# Predictions of a model fitted to DFT (not calculations)

ML-r2SCAN run on TaNiRhCu [P2], (100) surface finished: adsorption energy of NH3 by r2SCAN = -1.20 eV
ML-r2SCAN run on hexagonal Zr₄P₃Te [P6̄m2] finished: predicted band gap = 0.00 eV
ML-r2SCAN run on hexagonal BaHfCu₂(101̄3) surface [P6₃/mmc] finished: work function = 2.66 eV
ML-r2SCAN run on hexagonal Pb₂Zr₃Sc₂B₈(101̄2) surface [P6̄m2] finished: work function = 3.71 eV
ML-r2SCAN run on orthorhombic ZrCuLiS₃ [Cmcm] (remark: without LO-TO splitting) finished: top optical phonon = 361 cm⁻¹
ML-r2SCAN run on amorphous Zn43Ga32Al25 oxide (remark: a learned potential made the glass) finished: static dielectric constant = 10.9
ML-r2SCAN+rVV10 run on two-layer HfI₂ slab (remark: this method failed a lab check) finished: work of separation = 0.257 J/m²
ML-r2SCAN+rVV10 run on melt-quenched amorphous Hf₂₇.₃Al₈.₂O₆₀N₄.₅ (remark: a learned potential made the glass) finished: density = 8.51 g/cm³